- monolayer MoSe2 on TaS2: ML-r²SCAN+rVV10 Wad (unrelaxed) 0.35 J/m²